Co4Ga2La3 (#12) was studied in ML-DFT (r2SCAN), where its interband ε_2 at 0.5 eV equals 66.

Within ML-DFT (r2SCAN), Mn4PdPtRh2 (#139) is found to have a best-axis ρλ of 13.6 ×10⁻¹⁶ Ω m².